Output of a DFT surrogate (not calculations)

BaAl₂Ni₃PRh in Pmma
functional: ML-r2SCAN meta-GGA
plasma frequency: 3.36 eV

Si (111) with a ZrRu overlayer, with Ir segregation
functional: ML-r²SCAN with HSE06 band edges
remark: this method failed a lab check
n-SBH: 0.44 eV

TeSiS₄ in P4̄2m
functional: ML-r²SCAN+rVV10
B_0: 19.4 GPa

KAlTi₂O₆ in R3, neutral missing O atom, under oxygen-rich conditions
functional: ML-r2SCAN meta-GGA
formation enthalpy: 5.92 eV

Mg30ScIn2NiSn2 in P4mm
functional: ML-r2SCAN meta-GGA
predicted band gap: 0.00 eV

MnPt (001)/SrTiO₃ (110)
functional: ML-r²SCAN+rVV10 with HSE06 band edges
remark: this method failed a lab check
n-SBH: 0.16 eV

amorphous Al58N42 at 2.637 g/cm³
functional: ML-r2SCAN meta-GGA
remark: a learned potential made the glass
static relative permittivity: 9.4

amorphous Al34Y33Si33 oxide
functional: ML-r²SCAN with HSE06's shift
remark: a learned potential made the glass; this method failed a lab check
predicted optical gap E_opt from Tauc extrapolation: 6.23 eV

Na3Ba2SbS6 in C2/m, (131) surface
functional: ML-r2SCAN meta-GGA
surface energy per unit area: 0.31 J m⁻²

Tl₂InBS₄ in I4̄
functional: ML-r2SCAN meta-GGA
m_h*: 0.91 m_0

Ni₃Hf/a-HfO₂ interface, interfacial oxygen 7 nm⁻²
functional: ML-r2SCAN meta-GGA
remark: a learned potential made the glass
unrelaxed work of adhesion: 3.63 J m⁻²

Cs2CdSn in Cmcm, Cs vacancy
functional: ML-r²SCAN with HSE06 band edges
remark: further charges may be stable
E(+/0) - E_VBM: 0.10 eV

Ni₂Si (100)/KPrTe₂ (101̄4)
functional: ML-r²SCAN+rVV10 with HSE06 band edges
remark: this method failed a lab check; 4f levels left out
n-SBH: 0.64 eV

RaAg₁₃ in Fm3̄c
functional: ML-r2SCAN meta-GGA
formation energy from the elements: -0.06 eV per atom

Tb₅Tl₃ in P6₃/mmc
functional: ML-GGA-PBEsol
remark: 4f levels left out
predicted band gap: 0.00 eV

Fr2NaScBr6 in Fm-3m
functional: ML-r²SCAN+rVV10
average electron effective mass: 4.3 m_0

weberite-type Ca₂Sb₂O₇, Sb interstitial
functional: ML-r²SCAN with HSE06 band edges
remark: further charges may be stable
E(+/0) - E_VBM: 3.81 eV

NaAcTiO₄ in P4/nmm
functional: ML-r2SCAN meta-GGA
average electron effective mass: 0.85 m_0

TeO₂ (100) (paratellurite structure) covered by Co (0001)
functional: ML-r²SCAN+rVV10 with HSE06 band edges
n-SBH: 1.98 eV

BaMg₂S₃ in Cmcm
functional: ML-r²SCAN+rVV10
m_h*: 0.94 m_0

Ba2ZrS4 in P21/m, interstitial H, in the growth that favours it most
functional: ML-r²SCAN+rVV10 with HSE06 band edges
remark: further charges may be stable
formation energy for E_F in the middle of the band gap: 1.42 eV

CuZn(110) on GeO2(0001) (quartz structure)
functional: ML-r²SCAN+rVV10
remark: this method failed a lab check
ideal work of separation (W_sep): 0.34 J m⁻²

Al0.875Ga0.125As/Al0.3125Ga0.6875As0.625Sb0.375 on InP(001)
functional: ML-HSE06 + spin-orbit coupling
remark: this method failed a lab check
valence band lineup (first layer measured from the second layer): -0.56 eV

VNi₁₂Zn₃ in P4/mmm
functional: ML-r2SCAN meta-GGA
resistivity ρ at 300 K: 22.7 uOhm cm